an ML model of a dielectric-dependent hybrid with spin–orbit coupling gives the CaZrxGe1−xO3 (x = 0.5)/LaGaxSc1−xO3 (x = 0.5) heterojunction, pseudomorphic on BaTiO3(001) (remark: this method failed a lab check) a hole barrier from the first layer into the second layer of -0.49 eV.
ML-r²SCAN with hybrid band edges predicts that a film of a-Ge0.9Y0.1O1.42N0.35 on GaN (remark: a learned potential made the glass; this method failed a lab check) has an electron barrier from the semiconductor into the insulator of 0.79 eV.
ML-DFT (r2SCAN) gives the orthorhombic Sr3Mg3Te2Se6S4(110) surface (Pna21) an IP of 5.40 eV.
ML-hybrid DFT (HSE06) gives a substitutional N impurity at the S site in orthorhombic Al2Ge4AsS12 (Pnma) (remark: further charges may be stable) a transition level ε(0/-) measured from the VBM of 0.65 eV.
ML-DFT (r2SCAN) predicts that orthorhombic InGaCoAu2 (Cmmm) has an electrical resistivity at 300 K of 22.7 uOhm cm.
ML-r²SCAN+rVV10 gives monoclinic ordered PbZr0.75Ti0.25O3 (Pm) a shear modulus G of 54 GPa.
ML-r²SCAN+rVV10 with HSE06 band edges predicts that P3121 BaZnO2(01-12) on F-43m GaSb(110) has a hole barrier from the film into the substrate of -2.62 eV.
ML-r²SCAN+rVV10 predicts that rhombohedral AlSiGe2As3 (R32) (temperature: 300) has a direction-averaged phonon thermal conductivity of the isotopically pure crystal at 300 K from the Boltzmann transport equation with r2SCAN of 24.7 W/m·K.
ML-r²SCAN+rVV10 predicts that the NbSe2(0001)/RbTbSe2(0001) interface, lattice match 3 (remark: this method failed a lab check) has a work of separation W_sep of 0.48 J/m2.
ML-DFT (r2SCAN) gives Zn at infinite dilution in hexagonal Pt (P63/mmc) an enthalpy of solution from the pure element of -1.47 eV.
ML-r²SCAN+U predicts that the rhombohedral Y4Al2Ni8Ru2O21(01-15) surface (R3m) has an IP of 4.44 eV.
an ML model of the study of a defect (r²SCAN+rVV10, against HSE06's band edges) predicts that a Ni interstitial defect in rhombohedral Bi2Te2Se (R-3m) (remark: further charges may be stable) has a defect formation energy (DFE) with EF at the center of the band gap, under defect-favoring growth conditions of 1.02 eV.